Estimated by a model fitted to DFT

{"compound": "I-42m Cu2WS4(001) on Cmc21 SrBi2Ta2O9(100)", "method": "estimated r²SCAN+rVV10", "interface separation energy [J/m^2]": 0.3}
{"compound": "TmAu(110) (Pm-3m) deposited on NbRu(111) (P4/mmm)", "method": "estimated r²SCAN+rVV10", "interface separation energy [J/m^2]": 3.44}